{"compound": "a-Hf0.51La0.33Al0.16O1.755", "method": "ML-r²SCAN", "remark": "a learned potential made the glass", "static dielectric constant ε_0": 20}
{"compound": "a-AlSiOxNy (Al:Si = 74:26, O:N = 45:55)", "method": "ML-r²SCAN", "remark": "a learned potential made the glass", "static dielectric constant ε_0": 9}
{"compound": "a-In0.78Zn0.14Ge0.08O1.47", "method": "ML-r²SCAN", "remark": "a learned potential made the glass", "static dielectric constant ε_0": 15}
{"compound": "a-Ge0.09As0.51Te0.4", "method": "ML-r²SCAN", "remark": "a learned potential made the glass", "static dielectric constant ε_0": 21}
{"compound": "a-AlHfOxNy (Al:Hf = 87:13, O:N = 89:11)", "method": "ML-r²SCAN", "remark": "a learned potential made the glass", "static dielectric constant ε_0": 10}
{"compound": "a-In0.65Al0.19Sn0.16O1.58", "method": "ML-r²SCAN", "remark": "a learned potential made the glass", "static dielectric constant ε_0": 15}
{"compound": "amorphous Zr59Hf25Si16 oxide", "method": "ML-r²SCAN", "remark": "a learned potential made the glass", "static dielectric constant ε_0": 19}
{"compound": "a-In0.41Si0.39Ga0.2O1.695", "method": "ML-r²SCAN", "remark": "a learned potential made the glass", "static dielectric constant ε_0": 10}
{"compound": "a-Ge0.23As0.27Te0.19Se0.31", "method": "ML-r²SCAN", "remark": "a learned potential made the glass", "static dielectric constant ε_0": 14}
{"compound": "amorphous In48Ti34W18 oxide", "method": "ML-r²SCAN", "remark": "a learned potential made the glass", "static dielectric constant ε_0": 19}
{"compound": "a-Zr0.43Al0.33La0.24O1.715", "method": "ML-r²SCAN", "remark": "a learned potential made the glass", "static dielectric constant ε_0": 19}
{"compound": "a-Si–N (51 at.% Si and 49 at.% N, ρ = 2.821 g/cm³)", "method": "ML-r²SCAN", "remark": "a learned potential made the glass", "static dielectric constant ε_0": 10}